Estimates, from a fitted model

Similarly, the ML-estimated static dielectric constant ε(0) of Dy3YFeCo3O12 is 19.5. Similarly, the ML-estimated thermal conductivity of SrFPbBiSe3 is 1.0 W/(m K). Similarly, the ML-estimated out-of-plane lattice constant of AgAl0.53In0.47Se2 (I-42d) is 11.23 Å. Similarly, the ML-estimated volume per atom of NaTa3S8 is 21 Å^3.